ML-r2SCAN+rVV10 predicts that Cs₂NaAlAs₂ (No. 72) has a F_vib(1000 K) of -475 meV atom⁻¹.